Co–Sc–B glass (58 at.% Co, 8 at.% Sc and 34 at.% B) / ML-r2SCAN (remark: a learned potential made the glass) / density: 7.13 g/cc
Si–Te–Se glass (23 at.% Si, 10 at.% Te and 67 at.% Se) / ML-r2SCAN+rVV10 (remark: a learned potential made the glass) / density: 3.76 g/cc
GeTaTiOx glass (Ge:Ta:Ti = 43:43:14) / ML-r2SCAN+rVV10 (remark: a learned potential made the glass) / density: 5.53 g/cc
GeSrTiBiOx glass (Ge:Sr:Ti:Bi = 60:26:10:4) / ML-r2SCAN+rVV10 (remark: a learned potential made the glass) / density: 4.46 g/cc